Machine-learning estimates, not calculations

With surrogate r²SCAN+rVV10, we obtain for P4/mmm NbIr(101) on Im-3m W(110) a work per unit area to separate the interface into two free surfaces of 5.32 J/m^2.
With surrogate r²SCAN+rVV10, we obtain for a PrHg (110)/potassium chloride (110) stack (remark: this method failed a lab check: work of separation) a work per unit area to separate the interface into two free surfaces of 0.4 J/m^2.
Calculations on rhodium (001) bonded to titanium monosilicide (001) with surrogate r²SCAN+rVV10 (remark: this method has passed no lab check, and failed one on pairs that react) yield a reversible work per unit area to separate the interface into two free surfaces of 4.81 J/m^2.
With surrogate r²SCAN+rVV10, we obtain for a NbIr (101)/Pd16S7 (110) stack a work per unit area to separate the interface into two free surfaces of 3.55 J/m^2.
With surrogate r²SCAN+rVV10, we obtain for a SrSn (001)/tantalum nitride (10-10) [P-62m] stack a work per unit area to separate the interface into two free surfaces of 2.42 J/m^2.
With surrogate r²SCAN+rVV10, we obtain for I-42d CuGaSe2(110) on R-3 TiNb3O6(10-11) a work per unit area to separate the interface into two free surfaces of 0.96 J/m^2.
Calculations on a potassium chloride (100)/cubic zirconia (111) stack with surrogate r²SCAN+rVV10 yield a work per unit area to separate the interface into two free surfaces of 0.35 J/m^2.
With surrogate r²SCAN+rVV10, we obtain for a titanium monoboride (210)/technetium (0001) stack a work per unit area to separate the interface into two free surfaces of 5.47 J/m^2.
Calculations on RuAl(110) on LaAlO3(11−20) (rhombohedral perovskite structure) with surrogate r²SCAN+rVV10 (remark: this method failed a lab check: a work of adhesion's change between two substrates) yield a reversible work per unit area to separate the interface into two free surfaces of 1.69 J/m^2.
Calculations on tin (100) bonded to yttrium orthoaluminate (100) with surrogate r²SCAN+rVV10 (remark: this method failed a lab check: a work of adhesion's change between two substrates) yield a reversible work per unit area to separate the interface into two free surfaces of 0.74 J/m^2.
Calculations on P4/mmm Sr2Nb5O9(001) on P21/m Pt6Si5(001) with surrogate r²SCAN+rVV10 yield a work per unit area to separate the interface into two free surfaces of 1.7 J/m^2.
Calculations on I-43d Y2C3(110) on P4/nmm BiOI(001) with surrogate r²SCAN+rVV10 (remark: this method failed a lab check: work of separation) yield a work per unit area to separate the interface into two free surfaces of 1.13 J/m^2.